Surrogate-model predictions

At the ML-predicted r2SCAN+rVV10 level, C2/c ZnSiO3(100) on Pnma BaCO3(100) shows an interface separation energy of 0.98 J m-2.
At the ML-predicted r2SCAN+rVV10 level, Ba2ZrO4(001) on a Cs2S(001) substrate shows an interface separation energy of 0.35 J m-2.
At the ML-predicted r2SCAN+rVV10 level, Pt2Si(100) on a ZrAl3(101) substrate shows an interface separation energy of 3.45 J m-2.
At the ML-predicted r2SCAN+rVV10 level, Ag2F(01-11) on a t-ZrO2(101) substrate (remark: this method failed a lab check: work of separation) shows an interface separation energy of 1.43 J m-2.
According to ML-predicted r2SCAN+rVV10, hexagonal NbN(10-10) on a TaB(010) substrate has an interface separation energy of 4.08 J m-2.
According to ML-predicted r2SCAN+rVV10, FeNi3(111) on a Cu(110) substrate has an interface separation energy of 3.33 J m-2.
According to ML-predicted r2SCAN+rVV10, Pm-3m MgAg(100) on Pmn21 Cu2CdSiSe4(010) (remark: this method failed a lab check: work of separation) has an interface separation energy of 0.86 J m-2.
According to ML-predicted r2SCAN+rVV10, Ag(100) on an Y3Ge5(001) substrate has an interface separation energy of 2.13 J m-2.
At the ML-predicted r2SCAN+rVV10 level, InSe(0001) (P-6m2) on a TlBr(110) substrate shows an interface separation energy of 0.26 J m-2.
According to ML-predicted r2SCAN+rVV10, Ti3AlC2(0001) on a CoSi(111) substrate has an interface separation energy of 4.81 J m-2.
According to ML-predicted r2SCAN+rVV10, InAs(100) on a Ba3TiS5(001) substrate has an interface separation energy of 0.88 J m-2.
At the ML-predicted r2SCAN+rVV10 level, P63mc MoN(10-10) on Fm-3m Rh2P(100) shows an interface separation energy of 4.57 J m-2.
According to ML-predicted r2SCAN+rVV10, Er(0001) on a Mo2GaC(10-12) substrate has an interface separation energy of 3.71 J m-2.
According to ML-predicted r2SCAN+rVV10, RbAlF4(001) on a BaSnF6(10-10) substrate has an interface separation energy of 0.19 J m-2.
At the ML-predicted r2SCAN+rVV10 level, ScNiBi(110) on a CsAu(110) substrate shows an interface separation energy of 1.18 J m-2.
At the ML-predicted r2SCAN+rVV10 level, Pnma IrSi(101) on Fm-3m CoSi2(111) shows an interface separation energy of 3.23 J m-2.
At the ML-predicted r2SCAN+rVV10 level, CaTi2O4(001) on an InGaO3(10-12) substrate (remark: this method failed a lab check: work of separation) shows an interface separation energy of 2.09 J m-2.
According to ML-predicted r2SCAN+rVV10, Cmcm YGe(010) on Im-3m Ta(110) has an interface separation energy of 3.39 J m-2.
According to ML-predicted r2SCAN+rVV10, Ta2C(01−12) with a Li(110) overlayer (remark: this method has passed no lab check, and failed one on pairs that react) has a work of interfacial separation per unit area of 2.26 J m-2.
At the ML-predicted r2SCAN+rVV10 level, Ti3SiC2(10-12) on a ScB2(10-11) substrate shows an interface separation energy of 3.69 J m-2.
According to ML-predicted r2SCAN+rVV10, Pm-3m LaPd3(110) on Cmcm YSi(111) has an interface separation energy of 2.9 J m-2.
At the ML-predicted r2SCAN+rVV10 level, Ru2Si(100) on a Li(110) substrate shows an interface separation energy of 2.71 J m-2.
According to ML-predicted r2SCAN+rVV10, CaF2(110) on an Y3TaO7(100) substrate has an interface separation energy of 1.28 J m-2.
According to ML-predicted r2SCAN+rVV10, VRh3(110) on a polar orthorhombic ZrO2(110) substrate (remark: this method failed a lab check: work of separation) has an interface separation energy of 2.72 J m-2.
At the ML-predicted r2SCAN+rVV10 level, IrSi(011) on an InPO4(011) substrate (remark: this method failed a lab check: work of separation) shows an interface separation energy of 1.43 J m-2.
According to ML-predicted r2SCAN+rVV10, Cu3Au(111) on YVO4(110) (zircon structure) (remark: this method failed a lab check: a work of adhesion's change between two substrates) has a work of interfacial separation per unit area of 0.68 J m-2.
At the ML-predicted r2SCAN+rVV10 level, TiC(100) on a MnSb(10-10) substrate shows an interface separation energy of 1.3 J m-2.
According to ML-predicted r2SCAN+rVV10, Zn(0001) on a BaI2(101) substrate (remark: this method failed a lab check: work of separation) has an interface separation energy of 0.25 J m-2.
According to ML-predicted r2SCAN+rVV10, AlN(0001)A on a TbVO4(100) substrate has an interface separation energy of 1.76 J m-2.
At the ML-predicted r2SCAN+rVV10 level, SrMoO4(101) on a Mg2V2O7(001) substrate shows an interface separation energy of 0.67 J m-2.
At the ML-predicted r2SCAN+rVV10 level, Mg(0001) on a RbDyO2(10-11) substrate (remark: this method failed a lab check: work of separation) shows an interface separation energy of 0.31 J m-2.
At the ML-predicted r2SCAN+rVV10 level, VB2(10-11) on a CaAgP(10-10) substrate (remark: this method failed a lab check: work of separation) shows an interface separation energy of 2.1 J m-2.